Er₄Zr₃O₁₂ [P1̄] by ML-r²SCAN → hole density of states mass 8.5 m_e
C₈H₈N₂Br₂ [C2/m] by ML-r²SCAN+rVV10 → hole density of states mass 7.0 m_e
Ac₂BVO₆ [P2₁/m] by ML-r²SCAN+U → hole density of states mass 11.4 m_e
TiMn₃Sb₆O₁₆ [C2/m] by ML-r²SCAN+U → hole density of states mass 7.5 m_e
BaPr₂CoS₅ [I4/mcm] by ML-r²SCAN → hole density of states mass 2.09 m_e
SrHfTa₂O₆ [Aem2] by ML-r²SCAN → hole density of states mass 1.16 m_e
C₂₀H₁₄S₂ [P1̄] by ML-r²SCAN+rVV10 → hole density of states mass 5.7 m_e
ordered Ta₀.₆Nb₀.₄CoO₄ [I4₁md] by ML-r²SCAN+U → hole density of states mass 6.9 m_e
C7H5Cl2O2Re [P21/m] by ML-r²SCAN+rVV10 → hole density of states mass 10.2 m_e
K₂PdBr₂Cl₂ [Cmmm] by ML-r²SCAN+rVV10 → hole density of states mass 5.0 m_e
SrTi₂O₄ [Pmmn] by ML-r²SCAN+U → hole density of states mass 10.6 m_e
K3SbSe3 [P213] by ML-r²SCAN+rVV10 → hole density of states mass 16.4 m_e
YInTe₂ [C222₁] by ML-r²SCAN+rVV10 → hole density of states mass 0.334 m_e
BaAuSbTe₃ [P2₁/m] by ML-r²SCAN+rVV10 → hole density of states mass 2.20 m_e
C₃₂H₃₀N₂O₈ [P1] by ML-r²SCAN+rVV10 → hole density of states mass 9.2 m_e
Cs₂PCN₇ [C2/c] by ML-r²SCAN → hole density of states mass 10.8 m_e
Na₃Ag₃MgF₈ [R3̄m] by ML-r²SCAN → hole density of states mass 20.8 m_e
Li2TlMnBr8 [P-1] by ML-r²SCAN+U → hole density of states mass 3.69 m_e
Sb₄FeOS₆ [Cm] by ML-r²SCAN → hole density of states mass 9.5 m_e
C₄H₆O₂S₄ [P1̄] by ML-r²SCAN+rVV10 → hole density of states mass 5.6 m_e
NbAs₃O₁₀ [P4̄m2] by ML-r²SCAN+rVV10 → hole density of states mass 5.8 m_e
ordered Sn₀.₈₇₅Ge₀.₁₂₅Te₀.₈₇₅S₀.₁₂₅ [Pbca] by ML-r²SCAN+rVV10 → hole density of states mass 0.303 m_e
Cs₂YPuSe₄ [P2/m] by ML-r²SCAN+rVV10 → hole density of states mass 2.04 m_e
K₂Ce₂CoO₆ [C2/m] by ML-r²SCAN+U → hole density of states mass 10.9 m_e
YNbNi₂Sn₂ [Pmn2₁] by ML-r²SCAN → hole density of states mass 1.99 m_e
CsLiLaBr₅ [C2/c] by ML-r²SCAN+rVV10 → hole density of states mass 7.0 m_e
La₂ThS₅ [Pnma] by ML-r²SCAN → hole density of states mass 1.03 m_e
CsRb₂Ge₆Cl₁₅ [Pmn2₁] by ML-r²SCAN+rVV10 → hole density of states mass 2.73 m_e
KNa₂TaSe₄ [P2₁2₁2₁] by ML-r²SCAN+rVV10 → hole density of states mass 2.62 m_e
BaCu₂HgS₄ [P3₁21] by ML-r²SCAN → hole density of states mass 2.94 m_e
Y₅AcN₆ [C2/m] by ML-r²SCAN → hole density of states mass 1.33 m_e
Mg3ZrS2Cl6 [Cm] by ML-r²SCAN+rVV10 → hole density of states mass 4.2 m_e